Estimates from a network trained on simulations for known or invented materials (not simulated directly)

[ML-r²SCAN+rVV10] monolayer WSSe (S side down) contacted by HfN (100): Wad (unrelaxed) = 1.42 J/m²